Estimates from a network trained on simulations for materials that may not exist (not simulated directly)

With ML-r2SCAN+rVV10, we obtain for C11H17FO3S in P-1 an effective mass of holes of 13 m0.